Machine-learning estimates, not calculations

Task: estimate the surrogate hybrid DFT (HSE06) result for the K$_{\mathrm{Si}}$–V$_{\mathrm{Hf}}$ complex in hafnon (HfSiO$_{4}$) (remark: shallow levels aren't counted).
Answer: transition level above valence band (-5/-6) 3.93 eV

Q: What does ML-estimated hybrid DFT (HSE06) give for the Ga$_{\mathrm{Al}}$–Ta$_{\mathrm{Al}}$ complex in wurtzite AlN (space group P6$_{3}$mc) (remark: shallow levels aren't counted)?
A: The transition level above valence band (+2/+1) is 3.56 eV.

Q: What does ML-hybrid DFT (HSE06) give for the Ba$_{\mathrm{Hf}}$–Br$_{\mathrm{O}}$ complex in monoclinic HfO$_{2}$ (remark: shallow levels aren't counted)?
A: The transition level above valence band (+3/+1) is 0.89 eV.

Q: What does estimated hybrid DFT (HSE06) give for the Ge$_{\mathrm{Y}}$–Mn$_{\mathrm{i}}$ complex in cubic Y$_{2}$O$_{3}$ (remark: shallow levels aren't counted)?
A: The transition level above valence band (-2/-3) is 5.39 eV.

Q: What does surrogate hybrid DFT (HSE06) give for interstitial Cu next to interstitial O in monoclinic ZrO2 (space group P21/c) (remark: shallow levels aren't counted)?
A: The transition level above valence band (-1/-3) is 4.97 eV.

Task: estimate the estimated hybrid DFT (HSE06) result for Ga on B's site next to interstitial F in BN (space group F-43m) (remark: shallow levels aren't counted).
Answer: transition level above valence band (+1/0) 1.06 eV

Task: estimate the surrogate hybrid DFT (HSE06) result for the Y$_{\mathrm{In}}$–V$_{\mathrm{In}}$ complex in ZnGaInO$_{4}$ (space group P2/m) (ordered alloy structure) (remark: shallow levels aren't counted).
Answer: transition level above valence band (+1/0) 0.62 eV

Task: estimate the ML-predicted hybrid DFT (HSE06) result for the F$_{\mathrm{i}}$–N$_{\mathrm{i}}$ complex in wurtzite GaN (space group P6$_{3}$mc) (remark: shallow levels aren't counted).
Answer: transition level above valence band (0/-1) 2.5 eV

Task: estimate the ML-predicted hybrid DFT (HSE06) result for Ag on Si's site next to Se on Si's site in diamond cubic Si (space group Fd-3m) (remark: shallow levels aren't counted).
Answer: transition level above valence band (+1/0) 0.42 eV

Q: What does ML-estimated hybrid DFT (HSE06) give for the As$_{\mathrm{O}}$–Y$_{\mathrm{Ti}}$ complex in anatase (TiO$_{2}$) (remark: shallow levels aren't counted)?
A: The transition level above valence band (-1/-2) is 2.68 eV.

Task: estimate the ML-hybrid DFT (HSE06) result for the Ca$_{\mathrm{Ga}}$–V$_{\mathrm{O}}$ complex in β-Ga$_{2}$O$_{3}$ (remark: shallow levels aren't counted).
Answer: transition level above valence band (+1/-1) 3.27 eV

Q: What does estimated hybrid DFT (HSE06) give for interstitial Be next to interstitial Li in α-quartz GeO2 (space group P3121) (remark: shallow levels aren't counted)?
A: The transition level above valence band (+3/+1) is 3.06 eV.